# Approximate values from a learned model for known or invented materials

With ML-r²SCAN shifted to the HSE06 gap, we obtain for FrNpO$_3$ [#221] an absorption coefficient at 589 nm from direct transitions of 0 per μm.